Estimates, from a fitted model

At 300 K, Ag₂CdCr₂In₁₀S₂₀ has an ML-estimated high-frequency dielectric constant of 7.3.